Task: estimate the ML-r²SCAN+rVV10 with HSE06 band edges result for monolayer SnS2 in contact with Ni(111) (remark: this method failed a lab check).
Answer: electron barrier height 0.33 eV

Q: What does ML-r²SCAN+rVV10 with HSE06 band edges give for P6/mmm LaZn5(0001) on Fm-3m MgO(100) (remark: this method failed a lab check)?
A: The electron barrier height is 3.12 eV.

Task: estimate the ML-r²SCAN+rVV10 with HSE06 band edges result for LaMg(100) on ScNiBi(100) (remark: this method failed a lab check).
Answer: electron barrier height 0.19 eV

Q: What does ML-r²SCAN give for WRh3 on Si(110)?
A: The interfacial energy is -0.82 J/m^2.

Q: What does ML-r²SCAN on a learned potential's paths give for migration of the titanium vacancy in GaTiSbO6 (space group P-42_1m, no. 113) (ion charge: 1, path: the easiest)?
A: The migration barrier is 2.71 eV.

Q: What does ML-r²SCAN give for Tl2Nb2(HP5O16)(PO4)2 (space group P2_1/m, no. 11)?
A: The electron effective mass is 4.6 m_0.

Task: estimate the ML-r²SCAN result for the ErH2–BeTe(001) interface.
Answer: interfacial energy -0.13 J/m^2

Q: What does ML-r²SCAN give for LiBaAgSiS4 (space group I-4, no. 82)?
A: The ε∞ (r2SCAN) is 4.99.

Q: What does ML-r²SCAN give for the neutral V_Pt defect in PtCd (space group Fd-3m, no. 227) (Pt-rich regime)?
A: The formation enthalpy is 1.13 eV.

Q: What does ML-r²SCAN give for SmPdGa2 (space group P4/nmm)?
A: The plasma frequency is 4.43 eV.

Q: What does an ML model of a calculation of effective masses (r²SCAN on HSE06's structure, without spin-orbit coupling) give for Bi3InMo2O12 (space group C2/c, no. 15)?
A: The mean hole effective mass mh* is 3.5 m_0.

Q: What does ML-HSE give for the (001) surface of Cs4GaAlBi4 (space group P2_1/m, no. 11) (from the bulk band edges)?
A: The E_vac − E_VBM is 2.65 eV.

Q: What does ML-r²SCAN give for LaMg2Ga (space group P4/mmm)?
A: The plasma frequency is 4.29 eV.

Q: What does ML-HSE give for GaSiSb (space group Pmn2_1, no. 31)?
A: The estimated band gap Eg is 0.49 eV.

Task: estimate the ML-r²SCAN result for Ti2ReHg (space group P4/mmm, no. 123).
Answer: shear modulus G 71 GPa

Task: estimate the ML-HSE result for ruthenium disulfide (space group Pa-3, no. 205).
Answer: estimated band gap Eg 1.67 eV